Rough figures, taken from calculations and perturbed at random.

With approximate r2SCAN+rVV10 with HSE06 band edges, the conduction band step from the substrate to the film for Ca2GeO4(101) covered by KHoS2(0001) (remark: 4f levels left out) is about -0.6 eV.
The pair binding energy for Fermi level at the valence band maximum (positive = bound) for a nearest-neighbor Si_Al–Si_Al pair in theta-Al2O3 (C2/m, no. 12), according to approximate DFT-HSE06, is about -0.76 eV.
Within the approximate DFT-HSE06 approximation, the metastable (0/-) acceptor level above the valence band for a nearest-neighbor N_O–Li_i pair in monoclinic HfO2 takes the value 5.74 eV.
Property: migration energy (E_m) parallel to [0 1 0]; system: Hf_i diffusion in θ-Al2O3 (2+ charge state) (remark: r2SCAN's barrier changed by +0.30 eV from the smaller supercell to the larger, so it may not be converged in the cell's size); approximate DFT-HSE06 value: about 2.5 eV.
Entry for C on O's site next to Sn on Ga's site in beta-Ga2O3 (C2/m): approximate DFT-r2SCAN metastable (4+/3+) transition level above the valence band = 1.14 eV.
The approximate DFT-r2SCAN metastable (-/2-) double acceptor level above the valence band for a nearest-neighbor C_Si–C_Si pair in beta-Si3N4 is about 2.49 eV.
The approximate r2SCAN+rVV10 with HSE06 band edges result for the valence band step from the top layer to the bottom layer of a bilayer with PtTeS on top of Bi2Te2Se (remark: this method failed a lab check: barrier for holes) is 0.7 eV.
Here the change in electron barrier height (ΔΦ_B,n) for the P-for-Si substitution in layer 2 of a-Ti0.50Si0.50/Si interface sample 11 (site 1, NN: 1 Ti + 4 Si) is given by approximate r2SCAN (VASP, relaxed) as about -0.1 eV.
Applied to P-4m2 CdZnTe2(100) [zincblende (110)] on F-43m GaP(110), approximate r2SCAN+rVV10 with HSE06 band edges gives the valence band step from the substrate to the film as about 0.24 eV.
For GaAs0.1875Sb0.8125/In0.6875Al0.3125As on GaSb(001), approximate HSE06 + spin-orbit coupling gives the conduction band step from the first layer to the second layer as -0.34 eV.
In this work, the pair binding energy for (C_Si–H_i) (q = -1) formed from C_Si (q = 0) + H_i (q = -1) (positive = bound) for C on Si's site next to interstitial H in diamond cubic Si (Fd-3m) at the approximate DFT-r2SCAN level is 0.45 eV.
